Estimated by a model fitted to DFT

## I4/mmm Bi2O2Te(103) on P-1 Mg2V2O7(001)
ML-predicted r2SCAN+rVV10 results
work of separation: 0.71 J/m²

## C2/m Nb2Se(001) on Fm-3m Pd(110)
ML-predicted r2SCAN+rVV10 results
work of separation: 2.4 J/m²

## Pm-3m AuZn(111) on Fm-3m TiC(100)
ML-predicted r2SCAN+rVV10 results
work of separation: 2.02 J/m²

## film of Y (0001) on NbN (001) (rock salt structure)
ML-predicted r2SCAN+rVV10 results
remark: this method has passed no lab check, and failed one on pairs that react
work of separation: 2.68 J/m²

## I-42d CdSiAs2(101) on Fm-3m LiI(110)
ML-predicted r2SCAN+rVV10 results
work of separation: 0.37 J/m²

## Pm-3m TaIr3(100) on I41/amd YSi2(101)
ML-predicted r2SCAN+rVV10 results
work of separation: 5 J/m²

## VTc (111)/BeSe (100) interface
ML-predicted r2SCAN+rVV10 results
remark: this method failed a lab check: work of separation
work of separation: 2.33 J/m²

## Nb5B6 (010)/InGaP2 (112) [zincblende (110)] interface
ML-predicted r2SCAN+rVV10 results
remark: this method failed a lab check: work of separation
work of separation: 3.05 J/m²

## Na(110) on PbO(001) (litharge structure)
ML-predicted r2SCAN+rVV10 results
remark: this method failed a lab check: a work of adhesion's change between two substrates
work of separation: 0.31 J/m²

## film of Mo (110) on WSi-ended W5Si3 (110) (W5Si3 structure)
ML-predicted r2SCAN+rVV10 results
remark: this method has passed no lab check, and failed one on pairs that react
work of separation: 4.93 J/m²

## ScGe (010)/Pt2Ge (10-10) interface
ML-predicted r2SCAN+rVV10 results
work of separation: 2.91 J/m²

## TaB2 (10-11)/NaHF2 (01-12) interface
ML-predicted r2SCAN+rVV10 results
remark: this method failed a lab check: work of separation
work of separation: 0.47 J/m²

## V3Si (110)/PdGe (101) interface
ML-predicted r2SCAN+rVV10 results
work of separation: 4.09 J/m²

## NaBr (100)/Ba2ZrO4 (001) interface
ML-predicted r2SCAN+rVV10 results
work of separation: 0.67 J/m²

## Cu3Sn (021)/tetragonal GeO2 (101) interface
ML-predicted r2SCAN+rVV10 results
remark: this method failed a lab check: work of separation
work of separation: 1.03 J/m²

## LuMg (100)/Co2Si (001) interface
ML-predicted r2SCAN+rVV10 results
work of separation: 4.32 J/m²

## TaB2 (10-11)/BaH2 (100) interface
ML-predicted r2SCAN+rVV10 results
remark: this method failed a lab check: work of separation
work of separation: 1.68 J/m²

## MnAs (10-10)/Hf5Te4 (110) interface
ML-predicted r2SCAN+rVV10 results
work of separation: 0.98 J/m²

## Fd-3m HfMo2(100) on Pna21 MgGeN2(010)
ML-predicted r2SCAN+rVV10 results
remark: this method failed a lab check: work of separation
work of separation: 3.65 J/m²

## Tm (0001)/LaB6 (111) interface
ML-predicted r2SCAN+rVV10 results
work of separation: 2.86 J/m²

## film of Sb (0001) on Nb2C (0001) (anti-CdI2 structure)
ML-predicted r2SCAN+rVV10 results
remark: this method has passed no lab check, and failed one on pairs that react
work of separation: 2.16 J/m²

## tetragonal MoO2 (100)/Ni2Si (001) interface
ML-predicted r2SCAN+rVV10 results
work of separation: 1.71 J/m²

## GaP (110)/CaZrO3 (100) interface
ML-predicted r2SCAN+rVV10 results
work of separation: 1.46 J/m²

## film of CoAl (110) on Zr-ended Zr2SnC (0001) (211 MAX structure)
ML-predicted r2SCAN+rVV10 results
remark: this method has passed no lab check, and failed one on pairs that react
work of separation: 4.22 J/m²

## R-3c Zr3O(0001) on Pm-3m Pd3Sn(111)
ML-predicted r2SCAN+rVV10 results
work of separation: 3.97 J/m²

## Cu3Sn (021)/Nb (110) interface
ML-predicted r2SCAN+rVV10 results
work of separation: 3.36 J/m²

## film of Cr (110) on CoSi (001) (FeSi structure)
ML-predicted r2SCAN+rVV10 results
remark: this method has passed no lab check, and failed one on pairs that react
work of separation: 4.09 J/m²

## Mg2Si (110)/cubic ZnS (110) interface
ML-predicted r2SCAN+rVV10 results
work of separation: 0.78 J/m²

## film of Mg (0001) on B-ended TaB2 (0001) (aluminium diboride structure)
ML-predicted r2SCAN+rVV10 results
remark: this method has passed no lab check, and failed one on pairs that react
work of separation: 2.72 J/m²

## WSi2 (001)/TbNiSb (110) interface
ML-predicted r2SCAN+rVV10 results
remark: this method failed a lab check: work of separation
work of separation: 2.51 J/m²

## Pt (111)/Co2MnAl (100) interface
ML-predicted r2SCAN+rVV10 results
work of separation: 5.32 J/m²

## TiW (100) [bcc (100)]/Mo3Si (100) interface
ML-predicted r2SCAN+rVV10 results
work of separation: 4.67 J/m²